ML-r²SCAN gives GeNbSbO5 (P21/c) an electronic part of the relative permittivity at the r²SCAN level of 5.43. ML-r²SCAN gives amorphous silicon barium oxynitride (Ba/(Si+Ba) = 0.27, N/(N+O) = 0.5) (remark: a learned potential made the glass) a total dielectric constant (electronic + ionic) of 9.9. ML-r²SCAN gives ordered ZnTe₀.₅S₀.₅ (Pmc2₁, #26) (temperature: 300) a directionally averaged lattice thermal conductivity κl at 300 K for a monoisotopic composition (Peierls–Boltzmann equation, r2SCAN) of 12.4 W/(m K). ML-r²SCAN+rVV10 gives Pb(001) on α-cristobalite-structured SiO₂(111) (remark: this method failed a lab check) an ideal work of separation of 0.37 J/m^2. ML-r²SCAN predicts that NdOBr (C222, #21) has an optical permittivity ε_opt of 3.98. ML-r²SCAN+U predicts that Ge₂MoO₆ (I4₁md, #109) has an estimated bandgap energy of 1.35 eV. ML-r²SCAN+rVV10 predicts that Ba₂PdF₆(100) grown on Sr₄P₂O(001) (remark: this method failed a lab check) has an ideal work of separation of 1.30 J/m^2. ML-r²SCAN+U gives Cs₈K₄Al₉Fe₃F₄₈ (R-3m, #166) an effective hole mass of 29.4 m₀. ML-r²SCAN with HSE06 band edges gives the Sb vacancy in Y₃Au₃Sb₄ (I-43d, #220) (remark: further charges may be stable) a trap level Et − Ev (−/0) of 0.75 eV. ML-r²SCAN+rVV10 predicts that Pt(111) grown on Pd₂Si(0001), coincidence cell 4 (remark: this method failed a lab check) has an ideal work of separation of 3.80 J/m^2. ML-r²SCAN+rVV10 gives C2/c Ba2ZnO3(010) on I4/mmm Y2BiO2(101) (remark: this method failed a lab check) an ideal work of separation of 1.00 J/m^2. ML-r²SCAN gives the (021) surface of RhPtCu3 (C2/m) a surface energy per unit area of 1.85 J/m^2. ML-r²SCAN gives KLiY₂O₄ (131) (Cmcm, #63) an ionization energy of 4.40 eV. ML-r²SCAN predicts that SrLiBeCo₂SiC₈ (P1, #1) has a compression modulus of 126 GPa. ML-r²SCAN predicts that AgCuCr₄ (P6₃/mmc, #194) has an estimated bandgap energy of 0.00 eV. an ML model of the study of a defect (r²SCAN+rVV10, against HSE06's band edges, with one trapped carrier's self-interaction removed) gives a Ge substitutional on Te in ordered Cd₀.₈₇₅Zn₀.₁₂₅Te (F-43m, #216) (remark: further charges may be stable) a defect formation energy (DFE) with EF at the center of the band gap, under defect-favoring growth conditions of 1.96 eV.